According to ML-r2SCAN, Al3Rh/a-SiO2 (remark: a learned potential made the glass) has a unrelaxed work of separation of 0.75 J/m².